Compound	Space group	Theory	Estimated band gap [eV]
Pb15VSb48	P1	ML-HSE06	0.1
triclinic SbO(NbO4)	P-1, #2	ML-HSE06	4.1
orthorhombic AgHgBe2AlTe5	C222, #21	ML-HSE06	1.9
orthorhombic Ba2LaInS5	Cmc21, #36	ML-HSE06	2.6
triclinic C10H8Cl2Cu2N2	P-1, #2	ML-HSE06	2.3
monoclinic Ba31Ti3Al14O15	P21/m, #11	ML-HSE06	0.0
monoclinic BaCaZn5CdTe8	C2/m, #12	ML-DD-RSH-CAM with spin-orbit coupling	1.9
orthorhombic Na2GeSeS2	Pca21, #29	ML-HSE06	3.2